| compound | space group | case | theory | result |
|---|---|---|---|---|
| KMg2ScS4 | P-3m1 | - | ML-r2SCAN and HSE06 | electronic permittivity 4.59 |
| CdAg2Br4 | I-4, No. 82 | (110) facet, from the bulk band edges | ML-HSE06 hybrid DFT | ionization energy 7.38 eV |